formula & symmetry & system & theory & remark & result \\
\hline
CsRbAgCl5 & P2/m & - & ML-r2SCAN+rVV10 & - & hole effective mass m$_{h}$* 3.3 m₀ \\
AgMg(110) on an Al$_{2}$O$_{3}$(01−12) (corundum type) substrate & - & - & ML-r2SCAN+rVV10 with HSE06 band edges & - & Schottky barrier Φ$_{n}$ 3.39 eV \\
junction between NaSbO$_{3}$ and La$_{0.5}$Bi$_{0.5}$AlO$_{3}$ on a (001) LSAT substrate & - & - & an ML model of a dielectric-dependent hybrid with spin–orbit coupling & this method failed a lab check & barrier height for holes going from NaSbO$_{3}$ to La$_{0.5}$Bi$_{0.5}$AlO$_{3}$ -1.03 eV \\
ZnTeBi$_{2}$ & I-42d & neutral Zn vacancy defect (Vac$_{\mathrm{Zn}}$), under zinc-rich conditions & ML-r²SCAN & - & formation enthalpy 0.55 eV \\
ZrSi$_{2}$/GaN(10-10) metal-semiconductor junction & - & - & ML-r2SCAN with HSE06 band edges & this method failed a lab check & Schottky barrier Φ$_{n}$ 0.74 eV \\
ScNi2 on GaAs(110) & - & - & ML-r²SCAN & - & specific interfacial energy 0.20 J/m2 \\
In$_{2}$ZnO$_{4}$ & C2/m & neutral In vacancy defect (Vac$_{\mathrm{In}}$), under indium-rich conditions & ML-r²SCAN & - & formation enthalpy 8.10 eV \\
Fm-3m VH2(111) on I4/mmm Ca4Sb2O(001) & - & - & ML-r2SCAN+rVV10 & this method failed a lab check & W$_{sep}$ 0.74 J/m2 \\
Mg$_{2}$ZnP$_{2}$ & P3m1 & (11-20) surface & ML-r2SCAN+rVV10 & - & specific surface energy 0.95 J/m2 \\
Mg$_{3}$(ScO$_{4}$)$_{2}$ & P2$_{1}$/c & (20-1) surface & ML-r2SCAN+rVV10 & - & specific surface energy 1.17 J/m2 \\
CaNiSb & F-43m & (311) surface & ML-r²SCAN & - & E$_{vac}$ − E$_{F}$ 3.34 eV \\
a-SiO$_{2}$/a-HfO$_{2}$ interface with Ag–In oxide interlayer (cation ratio 50:50) & - & - & ML-r²SCAN & a learned potential made the glass; this method failed a lab check; the HfO2 is largely crystalline & ΔVt -0.675 V \\